Estimates, from a fitted model

For each compound: ML-estimated lattice thermal conductivity [W/m·K]; ML-estimated volume per atom V₀ [Å³]; ML-estimated formation enthalpy [eV/atom]; ML-estimated fusion temperature [kelvin]; ML-estimated highest phonon frequency [cm-1]
monoclinic Ho₅Se₇ (C2/m), 2.57 25.7 -2.09 1900 200
IrGe₀.₃₈Sb₂Te₀.₆₂, 4.17 23.9 -0.43 1400 230
Fe3(CdS)2, 2.70 16.61 -0.31 1200 370
BaBiSeO, 1.00 26.8 -1.72 1300 460
C₃Fe₂Tm₂, 10.4 12.91 -0.45 1900 850
Nb₀.₈CoSi₀.₂Sb₀.₈, 3.78 16.55 -0.40 1600 370
dipotassium diselenide (KSe), 0.75 35.3 -1.10 880 250
LuPdGe, 3.26 18.32 -1.00 1800 230
Be₄LiSb₅Sr₃, 2.61 23.9 -0.57 1400 550
In₂Se₇Zn₄, 4.47 24.9 -0.77 1400 230
Nd0.68Tb0.17Fe4Sb12, 1.14 22.3 -0.21 1200 260
La₀.₇₅₆₅Tb₀.₁₃₃₅Fe₄Sb₁₂.₀₂, 1.34 22.5 -0.22 1200 250
Ag₃As₇Ge, 0.99 22.0 0.00 870 280
EuFeP₂, 5.1 18.89 -0.97 1500 380
AsTe₂Tl, 0.63 30.5 -0.18 730 150
Al₂Ba₅Sb₆, 0.79 36.6 -1.00 1400 260
Zr2Ir0.99Rh0.01, 5.4 20.0 -0.71 1900 210
AlAs₃CaMg₂, 2.91 22.8 -0.87 1500 350
BaMn₄Sb₁₂, 1.35 25.7 -0.27 1100 200
Ba₃GaSb₃, 0.81 37.5 -1.03 1300 180
Ir₂Pt₅Si₆, 3.68 14.68 -0.68 1600 440
OP₂Pr, 5.00 18.69 -1.90 1600 590
Sn₄P₁.₅₉N₁.₀₆, 2.93 21.6 -0.06 810 460
hexagonal Co₁₂Nd₂P₇ (P-6), 5.4 12.57 -0.77 1600 440